(010)-oriented Ba2O6SnTe surface (P21/c), from the bulk band edges | ML-DFT-HSE06 | VBM depth below vacuum 5.36 eV
RuAu3P3 (Pm) | ML-DFT-PBEsol | K0 136 GPa